Approximate values: calculated results with some random noise added.

Note on the interface of Ge on Si0.25Ge0.75(001) (remark: the alloy is an ordered stand-in): conduction band lineup (Ge measured from Si<sub>0.25</sub>Ge<sub>0.75</sub>) with approximate r²SCAN is 0.11 eV.
For the Ni impurity in Cu at T = 400 K, the ΔG<sub>seg</sub> at grain boundaries at the approximate r²SCAN level of theory is about 0.09 eV.
If approximate r²SCAN+rVV10 is used for the tetragonal Cs<sub>2</sub>HgO<sub>2</sub>(101)/monoclinic Bi<sub>2</sub>In<sub>4</sub>S<sub>9</sub>(100) interface, the resulting work of separation is 0.2 J/m².
What does approximate HSE06 give for the segregation energy E<sub>seg</sub> from the Si<sub>0.5</sub>Ge<sub>0.5</sub> interior of Se substituting for Ge or Si at the interface between Si<sub>0.5</sub>Ge<sub>0.5</sub> and the Ge(001) substrate (2D concentration of 1.55×10¹⁴ atoms per cm²) (remark: the alloy is an ordered stand-in)? about 0.0 eV.
Checked the approximate HSE06 three-dimensional migration energy for Ti interstitial migration in bixbyite O<sub>3</sub>Y<sub>2</sub> (doubly positive, unpaired electrons: 2) and got 2.30 eV.
The short answer is that the approximate r²SCAN solute-vacancy binding energy (positive when binding is favorable) for the Cu–vacancy pair moving on the Pt sublattice in fcc Pt is 0.04 eV.
Applied to an AlGaN (Al fraction 0.1875)/AlN heterostructure on AlN(0001), approximate HSE06 with spin–orbit coupling gives the conduction band lineup (AlN measured from Al<sub>0.1875</sub>Ga<sub>0.8125</sub>N) as about 1.03 eV.
